Properties predicted by machine learning for real and hypothetical materials (not calculations):

the In2Cl(10-10) surface (P6_3/mmc) was studied in ML-r2SCAN, where its work function equals 3.98 eV.

Within ML-r2SCAN+rVV10, Ba7Hf4O15 (I4/mmm) (at 300 K) is found to have an isotopically pure lattice thermal conductivity of 3.3 W/(m K).

Li2CaF8 (I422) was studied in ML-r2SCAN, where its electronic permittivity equals 2.55.

the IrSi/α-Ga2O3(0001) interface was studied in ML-r2SCAN, where its interface energy equals 0.73 J/m².

Within ML-r2SCAN, CaHf31Ru16N16 (C2/m) is found to have an estimated band gap of 0.00 eV.

the BeC4H2O4(H2O)2 homobilayer was studied in ML-r2SCAN+rVV10 (remark: this method failed a lab check), where its work of separation equals 0.489 J/m².

Within ML-r2SCAN, the RuAl/Ge(111) interface is found to have an interface energy of 0.86 J/m².

Cu2Ca (P6_3/mmc) was studied in ML-r2SCAN, where its shear modulus equals 26.4 GPa.

Hf2PtAs (P21/m) was studied in ML-r2SCAN, where its shear modulus equals 73 GPa.

Within ML-r2SCAN with HSE06 band edges, a zirconium-on-terbium substitution (Zr_Tb) in CuTb3SiSe7 (P6_3) (remark: further charges may be stable; 4f levels left out) is found to have a transition level above valence band (0/-1) of 2.19 eV.

BiSn2Tl2O5 (P2/c) was studied in ML-r2SCAN, where its estimated band gap equals 0.00 eV.

The (100) surface of Zn6MnO8 (Cmmm) was studied in ML-r2SCAN+U, where its surface energy equals 0.91 J/m2.

Within ML-r2SCAN+rVV10 with HSE06 band edges, Pm-3m ScRh3(110) on P63mc AlN(10-10) (remark: this method failed a lab check) is found to have an electron barrier of 3.02 eV.

Within ML-r2SCAN+rVV10 with HSE06 band edges, monolayer α-In2Se3 (octahedral In down) on Sn(100) (remark: this method failed a lab check) is found to have an electron barrier of -0.46 eV.

Pd2Y3Ge3 (Cmcm) was studied in ML-r2SCAN, where its plasma frequency equals 2.57 eV.

Within ML-PBEsol+SOC, InNb (P4/mmm) is found to have a phonon-limited resistivity at 300 K of 17.6 μΩ cm.

Within ML-r2SCAN with HSE06 band edges, the Ni3Ge/4H-SiC(0001) interface (remark: this method failed a lab check) is found to have an electron barrier of 1.43 eV.

An yttrium-on-calcium substitution (Y_Ca) in SnPtCa2O6 (P2_1/c) was studied in ML-r2SCAN with HSE06 band edges (remark: further charges may be stable), where its transition level above valence band (+1/0) equals 2.31 eV.

Within ML-r2SCAN, La in Ru at 750 K is found to have a free energy of segregation to grain boundaries of -1.59 eV.

amorphous Ta21.4Ge8.3O70.2 was studied in ML-r2SCAN with HSE06's shift (remark: a learned potential made the glass; this method failed a lab check), where its estimated Tauc gap equals 4.86 eV.

The phosphorus–gold anti-site defect pair in Au3RuP3 (P1) (charge: 0) was studied in ML-r2SCAN, where its energy to exchange two nearby atoms equals 1.98 eV.

Within ML-DD-RSH-CAM, an arsenic vacancy defect (Vac_As) in KW2O9As (P2_12_12_1) (remark: further charges may be stable) is found to have a transition level above valence band (+1/0) of 2.12 eV.

Rh(001) on NiSi2(111) (fluorite structure) was studied in ML-r2SCAN+rVV10 (remark: this method failed a lab check), where its work of separation equals 4.72 J/m².

Al(111) on TiSi2(001) (C54 structure) was studied in ML-r2SCAN+rVV10 (remark: this method failed a lab check), where its work of separation equals 2.47 J/m².